These calculated values have been blurred a little, so none is exact

Crystal & Space group & Case & Theory & Remark & +2/+1 level below the conduction band minimum [eV] \\
\hline
monoclinic HfO2 & P21/c & substitutional Y on the Hf site in the first coordination shell of Si on the Hf sublattice & approximate HSE06 & the host may rearrange around Si_Hf–Y_Hf(+1) & 5.51 \\